Estimates from a network trained on simulations for materials that may not exist (not calculations)

Calculations on Ca₅Mn₄O₃₀Pt₆ (F4̄3m) with ML-DFT (r2SCAN) yield an estimated band gap of 0.00 eV. Calculations on Ga₂GeO₅ (I4₁/amd) with ML-DFT (r2SCAN) yield an estimated band gap of 3.28 eV.